Surrogate-model predictions

{"compound": "aluminum nitride (AlN)", "system": "migration of the As interstitial, charge state +3", "method": "ML-predicted DFT-r2SCAN", "migration barrier [eV]": 1.64}
{"compound": "zinc-blende GaP", "space_group": "F-43m", "system": "Si on Ga's site next to interstitial O", "method": "ML-predicted DFT-HSE06", "association energy (positive means attraction) for Si(Ga)^{+} + O(i)^{0} -> (Si(Ga)-O(i))^{+} [eV]": 0.32}
{"compound": "HZO (HfZrO4)", "space_group": "Pc, #7", "system": "C–Lu defect pair (C(O)–Lu(Hf)), an ordered alloy", "method": "estimated DFT-HSE06", "remark": "shallow levels aren't counted", "(−/3−) transition level below the conduction band [eV]": 2.14}
{"compound": "cubic scandia", "space_group": "Ia-3, #206", "system": "Sb–Ti defect pair (Sb(Sc)–Ti(Sc))", "method": "surrogate DFT-HSE06", "remark": "shallow levels aren't counted", "(+/0) donor level above the valence band [eV]": 3.99}
{"compound": "low quartz (silica)", "system": "O–Si defect pair (O(Si)–Si(O))", "method": "surrogate DFT-HSE06", "association energy (positive means attraction) for O(Si)^{-} + Si(O)^{-} -> (O(Si)-Si(O))^{2-} [eV]": 5.65}
{"compound": "germanium (Ge)", "system": "Cr–S defect pair (Cr(Ge)–S(Ge))", "method": "estimated DFT-HSE06", "remark": "shallow levels aren't counted", "(2+/+) double donor level above the valence band [eV]": 0.22}
{"compound": "SiC", "space_group": "F-43m", "system": "Li migration by the vacancy mechanism, 3C, on Si's site, paired with a vacancy of Si, charge -1", "method": "surrogate DFT-r2SCAN", "migration barrier [eV]": 4.36}
{"compound": "beta-Si3N4", "space_group": "P63/m", "system": "S on N's site next to interstitial H", "method": "ML-DFT-HSE06", "association energy (positive means attraction) for S(N)^{+} + H(i)^{+} -> (S(N)-H(i))^{2+} [eV]": -0.6}
{"compound": "2H-molybdenum disulphide", "space_group": "P6_3/mmc, #194", "system": "Br–Si defect pair (Br(S)–Si(S))", "method": "estimated DFT-HSE06", "association energy (positive means attraction) for Fermi energy at mid-gap [eV]": 0.43}
{"compound": "2H-tungsten diselenide", "space_group": "P6_3/mmc, #194", "system": "Mg–O defect pair (Mg(W)–O(Se))", "method": "surrogate DFT-HSE06", "remark": "shallow levels aren't counted", "(2−/3−) triple acceptor level below the conduction band [eV]": 0.27}
{"compound": "theta-aluminum oxide", "system": "Fe–vacancy defect pair (Fe(Al)–V(O))", "method": "surrogate DFT-HSE06", "association energy (positive means attraction) for Fermi energy at the valence band edge [eV]": -0.76}
{"compound": "silicon (Si)", "system": "Pt substitutional neighboring a vanadium interstitial defect", "method": "ML-estimated DFT-HSE06", "remark": "shallow levels aren't counted", "(2+/+) double donor level above the valence band [eV]": 0.04}
{"compound": "diamond-cubic carbon", "system": "vacancy-mediated H diffusion on the C sublattice, charge state +1", "method": "ML-predicted DFT-r2SCAN", "migration barrier [eV]": 4.12}
{"compound": "CdTe", "space_group": "F-43m", "system": "Sr migration by the vacancy mechanism, zinc-blende, on Cd's site, paired with a vacancy of Cd, charge -2", "method": "ML-DFT-r2SCAN", "migration barrier [eV]": 1.46}
{"compound": "β-gallium(III) oxide", "system": "Fe–Si defect pair (Fe(Ga)–Si(Ga))", "method": "estimated DFT-HSE06", "association energy (positive means attraction) for neutral defects [eV]": 0.86}
{"compound": "rutile SnO2", "space_group": "P42/mnm", "system": "N on O's site next to Zr on Sn's site", "method": "ML-estimated DFT-HSE06", "remark": "shallow levels aren't counted", "(0/−) acceptor level above the valence band [eV]": 2.4}
{"compound": "gallium antimonide (GaSb)", "system": "vacancy-mediated Cd diffusion on the Ga sublattice, charge state -2", "method": "ML-predicted DFT-r2SCAN", "migration barrier [eV]": 1.9}
{"compound": "gallium nitride (GaN)", "system": "W–vacancy defect pair (W(Ga)–V(Ga))", "method": "ML-predicted DFT-HSE06", "remark": "shallow levels aren't counted", "(2+/+) double donor level above the valence band [eV]": 0.61}
{"compound": "hexagonal boron nitride", "system": "Sn–Fe defect pair (Sn(B)–Fe(i))", "method": "surrogate DFT-HSE06", "association energy (positive means attraction) for Sn(B)^{-} + Fe(i)^{+} -> (Sn(B)-Fe(i))^{0} [eV]": 2.24}
{"compound": "hexagonal La2O3", "space_group": "P-3m1", "system": "C on O's site next to Y on La's site", "method": "ML-estimated DFT-HSE06", "remark": "shallow levels aren't counted", "(4+/2+) transition level above the valence band [eV]": 2.91}
{"compound": "ferroelectric orthorhombic hafnia", "system": "Li–Zr defect pair (Li(Hf)–Zr(Hf))", "method": "ML-estimated DFT-HSE06", "remark": "shallow levels aren't counted", "(−/3−) transition level below the conduction band [eV]": 4.42}
{"compound": "GeO2", "space_group": "P42/mnm", "system": "Pd migration by the interstitial mechanism, rutile, charge +2", "method": "ML-predicted DFT-r2SCAN", "migration barrier [eV]": 0.92}
{"compound": "monoclinic zirconium dioxide", "space_group": "P2_1/c, #14", "system": "vacancy–Cr defect pair (V(O)–Cr(i))", "method": "ML-estimated DFT-HSE06", "remark": "shallow levels aren't counted", "(5+/4+) transition level above the valence band [eV]": 1.37}
{"compound": "zircon-type hafnium silicate", "system": "Sr–H defect pair (Sr(Hf)–H(i))", "method": "ML-DFT-HSE06", "association energy (positive means attraction) for Sr(Hf)^{0} + H(i)^{+} -> (Sr(Hf)-H(i))^{+} [eV]": 0.54}